Calculated results with some random noise added

The (P_{S} + V_{Mo}) complex in 2H-molybdenum disulfide in P63/mmc, #194 was studied in approximate HSE06 hybrid DFT (remark: P_S–v_Mo(-1) can rearrange into a lower defect; P_S–v_Mo can rearrange into a lower defect), where its E(−/2−) - E_VBM equals 1.2 eV.
The (In_{Ga} + V_{Ga}) complex in α-gallium nitride was studied in approximate HSE06 hybrid DFT (remark: In_Ga–v_Ga can rearrange into a lower defect), where its E(2−/3−) - E_VBM equals 2.38 eV.
Al on In's site next to Mo on In's site in bixbyite In2O3 in Ia-3 was studied in approximate HSE06 hybrid DFT, where its E(2+/+) - E_VBM equals 2.68 eV.
Within approximate HSE06 hybrid DFT, the (Ca_{Al} + V_{Al}) complex in sapphire (alumina) (remark: Ca_Al–v_Al(0) can rearrange into a lower defect; Ca_Al–v_Al(-1) can rearrange into a lower defect; Ca_Al–v_Al can rearrange into a lower defect) is found to have an E(0/−) - E_VBM of 2.02 eV.
The (N_{O} + N_{O}) complex in monoclinic hafnium oxide was studied in approximate HSE06 hybrid DFT, where its E(+/2−) - E_VBM equals 2.94 eV.
Within approximate HSE06 hybrid DFT, the (O_{F} + V_{F}) complex in fluorite calcium fluoride (remark: the host may rearrange around O_F–v_F(+2)) is found to have an E(2+/+) - E_VBM of 1.65 eV.
The (Bi_{Ge} + P_{Ge}) complex in diamond-cubic germanium in Fd-3m, #227 was studied in approximate HSE06 hybrid DFT, where its E(2+/0) - E_VBM equals 0.42 eV.
Within approximate HSE06 hybrid DFT, F on O's site next to a vacancy of O in cubic Y2O3 in Ia-3 is found to have an E(+/0) - E_VBM of 5.24 eV.